At the ML-r2SCAN+rVV10 with HSE06 band edges level, orthorhombic ScAlN2(100) [wurtzite (11-20)] covered by trigonal MgAl2C2(0001) shows a VBM of MgAl2C2 relative to ScAlN2 of 1.57 eV.

According to ML-r2SCAN+rVV10 with HSE06 band edges, tetragonal MgF2(101) covered by aragonite-type NdBO3(101) (remark: 4f levels left out) has a VBM of NdBO3 relative to MgF2 of 3.03 eV.

At the ML-r2SCAN+rVV10 with HSE06 band edges level, cubic ScPdSb(110) covered by cubic Y2O3(110) shows a VBM of Y2O3 relative to ScPdSb of -4.02 eV.

At the ML-r2SCAN+rVV10 with HSE06 band edges level, orthorhombic LaFeO3(100) covered by cubic BP(110) shows a VBM of BP relative to LaFeO3 of 2.23 eV.

According to ML-r2SCAN+rVV10 with HSE06 band edges, hexagonal MoSe2(0001) covered by orthorhombic KAuO2(011), fit 2 has a VBM of KAuO2 relative to MoSe2 of -0.82 eV.

According to ML-r2SCAN+rVV10 with HSE06 band edges, R-3 TiNb3O6(10-11) on P21/m ZrS3(001) has a VBM of TiNb3O6 relative to ZrS3 of 1.02 eV.

According to ML-r2SCAN+rVV10 with HSE06 band edges, marcasite-type OsSb2(010) covered by orthorhombic BiInO3(010) has a VBM of BiInO3 relative to OsSb2 of -1.66 eV.

At the ML-r2SCAN+rVV10 with HSE06 band edges level, rhombohedral LiTaO3(11-20) covered by orthorhombic SnS(100) shows a VBM of SnS relative to LiTaO3 of 3.83 eV.

According to ML-r2SCAN+rVV10 with HSE06 band edges, orthorhombic AlGaN2(010) [wurtzite (10-10)] covered by SiC(111)B (F-43m), fit 2 has a VBM of SiC relative to AlGaN2 of 1.23 eV.

According to ML-r2SCAN+rVV10 with HSE06 band edges, I-42m Cu2ZnGeSe4(101) on Fddd Ag2SeO4(011) has a VBM of Cu2ZnGeSe4 relative to Ag2SeO4 of 1.32 eV.

At the ML-r2SCAN+rVV10 with HSE06 band edges level, TiO2(100) (P42/mnm) covered by cubic Cu3TaS4(110) shows a VBM of Cu3TaS4 relative to TiO2 of 2.27 eV.

According to ML-r2SCAN+rVV10 with HSE06 band edges, palmierite-type Ba3V2O8(0001) covered by cuprite Cu2O(110) has a VBM of Cu2O relative to Ba3V2O8 of 3.00 eV.

At the ML-r2SCAN+rVV10 with HSE06 band edges level, rhombohedral Sb2Te3(0001) covered by trigonal Sm2O2S(0001) (remark: 4f levels left out) shows a VBM of Sm2O2S relative to Sb2Te3 of -1.03 eV.

According to ML-r2SCAN+rVV10 with HSE06 band edges, monoclinic Ta2O5(100) covered by hexagonal WSe2(0001) has a VBM of WSe2 relative to Ta2O5 of 3.57 eV.

At the ML-r2SCAN+rVV10 with HSE06 band edges level, tetragonal AgGaS2(101) covered by trirutile MgSb2O6(100) shows a VBM of MgSb2O6 relative to AgGaS2 of -2.71 eV.

At the ML-r2SCAN+rVV10 with HSE06 band edges level, monoclinic Ga2O3(100) covered by cubic KBr(100) shows a VBM of KBr relative to Ga2O3 of 0.89 eV.